Estimates for ideal, clean interfaces

We ran ML-r2SCAN+rVV10 on the orthorhombic LaRh(010)/rutile IrO2(110) interface and found that its work of separation is 3.27 J/m².
When the hexagonal Hf2S(0001)/cubic PrB6(111) interface is calculated with ML-r2SCAN+rVV10, the work of separation is 3.51 J/m².